Surrogate-model predictions

Formula; Functional; Remark; Work of separation [J/m²]
LaPd₃(100) (Pm-3m)/Al(100) (Fm-3m); estimated r2SCAN+rVV10; -; 3.84
Cu₆Sn₅(110) (C2/c)/V(100) (Im-3m); estimated r2SCAN+rVV10; -; 3.44
Sr(10-11) (P6₃/mmc)/Sn(110) (I4₁/amd); estimated r2SCAN+rVV10; -; 1.76
HgCdTe₂(112) (P-4m2) [zincblende (110)]/OsAs₂(101) (Pnnm); estimated r2SCAN+rVV10; -; 1.06
NbGa₃(112) (I4/mmm)/Ti₂GaC(0001) (P6₃/mmc); estimated r2SCAN+rVV10; -; 4.01
YPd₃(100) (Pm-3m)/LaMg₂(100) (Fd-3m); estimated r2SCAN+rVV10; -; 3.18
Pm-3m VIr3(111) on R-3m B6As(0001); estimated r2SCAN+rVV10; this method failed a lab check: work of separation; 4.3
Pmmm KAuO2(010) on I-42d CdSnP2(100); estimated r2SCAN+rVV10; -; 0.24
Pnma Nb2C(100) on I41md TaAs(103); estimated r2SCAN+rVV10; -; 2.89
Ti₅Si₄(101) (P4₁2₁2)/NbSi₂(10-10) (P6₂22); estimated r2SCAN+rVV10; -; 3.51
TaSi₂(10-10) (P6₄22)/LiPb(10-11) (R-3m); estimated r2SCAN+rVV10; -; 1.87
TeO₂(101) (P4₁2₁2)/RuSb₂(110) (Pnnm); estimated r2SCAN+rVV10; -; 0.51
NiSi(001) (Pnma)/Ni₃B(010) (Pnma); estimated r2SCAN+rVV10; -; 4.71
NbN(110) (rock salt structure)–Li(110) interface; estimated r2SCAN+rVV10; this method has passed no lab check, and failed one on pairs that react; 2.51
Pm-3m VIr3(100) on F-43m GaAs(100); estimated r2SCAN+rVV10; this method failed a lab check: work of separation; 3.67
Mo(111) (Im-3m)/Ru₅Si₃(110) (Pbam); estimated r2SCAN+rVV10; -; 5.12
NbN(10-10) (P-6m2)/NiAs(10-10) (P6₃/mmc); estimated r2SCAN+rVV10; -; 1.25
Fm-3m ZrN(100) on I41md TaP(103); estimated r2SCAN+rVV10; -; 2.03
Pnma ZrPtGe(001) on P6/mmm VB2(10-12); estimated r2SCAN+rVV10; -; 3.64
NiSi(001) (Pnma)/RbErO₂(10-14) (R-3m); estimated r2SCAN+rVV10; this method failed a lab check: work of separation; 1.43
Y₂C(0001) (R-3m)/YCrO₃(110) (Pnma); estimated r2SCAN+rVV10; this method failed a lab check: work of separation; 2.81
TmOI(001) (P4/nmm)/ZnGa₂O₄(100) (Fd-3m); estimated r2SCAN+rVV10; -; 0.32
Pb(111) (Fm-3m)/SiC₂N₄(111) (Pn-3m); estimated r2SCAN+rVV10; this method failed a lab check: work of separation; 0.66
Co(10-11) (P6₃/mmc)/ZnTe(110) (F-43m); estimated r2SCAN+rVV10; this method failed a lab check: work of separation; 1.47